Estimated by a model fitted to DFT

Task: estimate the ML-r²SCAN+rVV10 result for orthorhombic GdGaO3(001)/orthorhombic Au2O3(110).
Answer: ideal work of separation 2.9 J m-2

Q: What does ML-r²SCAN+rVV10 give for Pb(001) on Nb-ended Nb2AlC(0001) (211 MAX structure) (remark: this method has passed no lab check, and failed one on pairs that react)?
A: The ideal work of separation is 2.6 J m-2.

Task: estimate the ML-r²SCAN+rVV10 result for cubic YbIn(110)/W(110) (Im-3m).
Answer: ideal work of separation 3 J m-2

Task: estimate the ML-r²SCAN+rVV10 result for orthorhombic TaNi3(010)/cubic Cu(111).
Answer: ideal work of separation 3.8 J m-2

Task: estimate the ML-r²SCAN+rVV10 result for cubic NdPt2(110)/cubic Li2S(110) (remark: this method failed a lab check: work of separation).
Answer: ideal work of separation 1.2 J m-2

Task: estimate the ML-r²SCAN+rVV10 result for P4/mmm TaRu(110) on Pnma PdGe(101).
Answer: ideal work of separation 3.9 J m-2

Q: What does ML-r²SCAN+rVV10 give for orthorhombic PtSi(100)/rhombohedral Ti5Al2C3(0001)?
A: The ideal work of separation is 4.4 J m-2.

Q: What does ML-r²SCAN+rVV10 give for cubic TmTl(111)/trigonal IrGe4(0001)?
A: The ideal work of separation is 2.7 J m-2.

Q: What does ML-r²SCAN+rVV10 give for cubic Ar(100)/tetragonal AuBr(001)?
A: The ideal work of separation is 0.1 J m-2.

Q: What does ML-r²SCAN+rVV10 give for hexagonal BaAg5(10-10)/tetragonal BiOF(001) (remark: this method failed a lab check: work of separation)?
A: The ideal work of separation is 0.8 J m-2.

Task: estimate the ML-r²SCAN+rVV10 result for tetragonal MnGa(001)/cubic KH(110) (remark: this method failed a lab check: work of separation).
Answer: ideal work of separation 1 J m-2

Task: estimate the ML-r²SCAN+rVV10 result for Pm-3m RuAl(110) on P63/mcm Zr5Al3C(10-11).
Answer: ideal work of separation 3.8 J m-2

Task: estimate the ML-r²SCAN+rVV10 result for P63/mmc Ru(0001) on Fd-3m LiZn(100).
Answer: ideal work of separation 2.9 J m-2

Task: estimate the ML-r²SCAN+rVV10 result for cubic LaH2(111)/rhombohedral KLaTe2(10-14) (remark: this method failed a lab check: work of separation).
Answer: ideal work of separation 0.8 J m-2

Task: estimate the ML-r²SCAN+rVV10 result for CuAu(101) on Ta2O5(100) (B-type pentoxide structure) (remark: this method failed a lab check: a work of adhesion's change between two substrates).
Answer: ideal work of separation 0.8 J m-2

Q: What does ML-r²SCAN+rVV10 give for Im-3m Fe(110) on P63/m Si3N4(0001) (remark: this method failed a lab check: work of separation)?
A: The ideal work of separation is 3.2 J m-2.